Estimated by a model fitted to DFT

| compound | functional | remark | work of separation (WoS) [J m⁻²] |
|---|---|---|---|
| I-42m Ag2ZnSnS4(110) on P63mc ZnS(10-10) [4H polytype] | ML-predicted r²SCAN+rVV10 | - | 0.6 |
| P21/m Nb2Se3(10-1) on I4/mmm La2O2Te(101) | ML-predicted r²SCAN+rVV10 | this method failed a lab check: work of separation | 0.6 |